Machine-learning estimates, not calculations

With estimated r2SCAN+rVV10, we obtain for I-42d AgGaS₂(101) grown on I4/mmm Bi₂O₂Te(103) a work of separation (WoS) of 0.6 J/m2.

With estimated r2SCAN+rVV10, we obtain for a film of Os(0001) on polar orthorhombic hafnia-structured ZrO₂(100) (remark: this method failed a lab check: a work of adhesion's change between two substrates) an interfacial cleavage energy of 1.8 J/m2.

Calculations on P2₁3 CoSi(110) grown on Pa-3 PdAs₂(110) with estimated r2SCAN+rVV10 yield a work of separation (WoS) of 2.3 J/m2.

Calculations on R-3 MgTiO3(01-12) on C2/c Nb2O5(100) with estimated r2SCAN+rVV10 yield a work of separation (WoS) of 2.5 J/m2.